Crystal	Method	Remark	Result
Fm$\bar{3}$m CaS(100) grown on Fm$\bar{3}$m Li$_{2}$O(111)	ML-r2SCAN+rVV10 with HSE06 band edges	-	valence band offset (CaS relative to Li$_{2}$O) 0.6 eV
P$\bar{3}$m1 MgCl$_{2}$(0001) grown on F$\bar{4}$3m GaAs(100), coincidence cell 2	ML-r2SCAN+rVV10 with HSE06 band edges	-	valence band offset (MgCl$_{2}$ relative to GaAs) -4.6 eV
F$\bar{4}$3m BAs(110) grown on I4/mmm Ca$_{4}$P$_{2}$O(001)	ML-r2SCAN+rVV10 with HSE06 band edges	-	valence band offset (BAs relative to Ca$_{4}$P$_{2}$O) -0.1 eV
Pnma Ca$_{2}$SiO$_{4}$(100) grown on P6$_{3}$/mmc WSe$_{2}$(0001)	ML-r2SCAN+rVV10 with HSE06 band edges	-	valence band offset (Ca$_{2}$SiO$_{4}$ relative to WSe$_{2}$) -0.7 eV
F$\bar{4}$3m Li$_{2}$AgSb(110) grown on F$\bar{4}$3m InP(111)A, coincidence cell 2	ML-r2SCAN+rVV10 with HSE06 band edges	-	valence band offset (Li$_{2}$AgSb relative to InP) 1.5 eV
R$\bar{3}$m NaErS$_{2}$(0001) grown on Pm$\bar{3}$m SrTiO$_{3}$(110)	ML-r2SCAN+rVV10 with HSE06 band edges	4f levels left out	valence band offset (NaErS$_{2}$ relative to SrTiO$_{3}$) 2.4 eV
I$\bar{4}$ Cu$_{2}$ZnGeTe$_{4}$(100) grown on F$\bar{4}$3m AlAs(100)	ML-r2SCAN+rVV10 with HSE06 band edges	-	valence band offset (Cu$_{2}$ZnGeTe$_{4}$ relative to AlAs) 1.0 eV
P6$_{3}$/mmc YCuO$_{2}$(11$\bar{2}$0) grown on P2$_{1}$/m HfSe$_{3}$(001)	ML-r2SCAN+rVV10 with HSE06 band edges	-	valence band offset (YCuO$_{2}$ relative to HfSe$_{3}$) 0.0 eV